Machine-learning estimates, not calculations

Crystal; Method; Remark; Work of separation W_sep [J m-2]
Cu₃PSe₄(010) deposited on GdNbO₄(110); estimated r2SCAN+rVV10; -; 0.6
P63/mmc WB2(0001) on P63/mmc LiO(0001); estimated r2SCAN+rVV10; this method failed a lab check: work of separation; 6.7
P-6m2 TaN(10-10) on Pnma ZrPtGe(001); estimated r2SCAN+rVV10; -; 1.8
YF₃(010) deposited on RbNdSe₂(101̄4); estimated r2SCAN+rVV10; -; 0.5
Ga(001) deposited on KSmS₂(101̄1); estimated r2SCAN+rVV10; this method failed a lab check: work of separation; 0.5
ZnGeN₂(010) deposited on ZnSe(110); estimated r2SCAN+rVV10; -; 0.9
P213 RhSi(111) on Fm-3m K2PtCl6(111); estimated r2SCAN+rVV10; this method failed a lab check: work of separation; 1.2
ZnGeO₃(0001) deposited on Li₂Se(111); estimated r2SCAN+rVV10; -; 1.2
NaCl(100) deposited on Rb₂O(111); estimated r2SCAN+rVV10; -; 0.2
LiGa(100) deposited on Ba₂ZnAs₂(010); estimated r2SCAN+rVV10; this method failed a lab check: work of separation; 0.8
Ti₂GaC(0001) deposited on hexagonal GaN(101̄0); estimated r2SCAN+rVV10; this method failed a lab check: work of separation; 4
Os(0001)/Sn-terminated orthorhombic perovskite-structured SrSnO₃(010); estimated r2SCAN+rVV10; this method failed a lab check: a work of adhesion's change between two substrates; 2.4
Mo₂N(101) deposited on Ag(111); estimated r2SCAN+rVV10; -; 2.9
Pt(111) deposited on ZnSe(111)B; estimated r2SCAN+rVV10; this method failed a lab check: work of separation; 1.4
Y(0001)/berlinite-structured AlPO₄(101̄2); estimated r2SCAN+rVV10; this method failed a lab check: a work of adhesion's change between two substrates; 1.9
Ar(100) deposited on BaSiN₂(010); estimated r2SCAN+rVV10; -; 0.2
FePt(001) deposited on Ca₂SnO₄(101); estimated r2SCAN+rVV10; this method failed a lab check: work of separation; 1.4
Al(001)/Al₂O₃(112̄0) (corundum type); estimated r2SCAN+rVV10; this method failed a lab check: a work of adhesion's change between two substrates; 1.3
Tm(0001) deposited on BaMg₂Sb₂(0001); estimated r2SCAN+rVV10; this method failed a lab check: work of separation; 1.5
CuAu(101) on PdSi(011) (MnP structure); estimated r2SCAN+rVV10; this method has passed no lab check, and failed one on pairs that react; 2.4
RuAl(110)/fluorite-structured CeO₂(111); estimated r2SCAN+rVV10; this method failed a lab check: a work of adhesion's change between two substrates; 2
K₂Te(111) deposited on PbBrF(001); estimated r2SCAN+rVV10; -; 0.2
TaN(101̄1) [P6̄m2] deposited on MnPd(110); estimated r2SCAN+rVV10; -; 3.7
Ta₂N(0001) deposited on HfTe₂(0001); estimated r2SCAN+rVV10; -; 1.6